# Neural-network predictions for real and hypothetical materials (not first-principles results)

With ML-r2SCAN+rVV10, we obtain for RuSb3 (P42/mnm) an incompressibility of 100 GPa. Calculations on Sc2PtCuAl4 (Amm2) with ML-r2SCAN meta-GGA yield an incompressibility of 116 GPa. With ML-r2SCAN meta-GGA, we obtain for Cs2SI4Cl2 (C2/m) an incompressibility of 9.6 GPa. With ML-r2SCAN+rVV10, we obtain for Ca3ZnAl8S16 (Pm) an incompressibility of 53 GPa.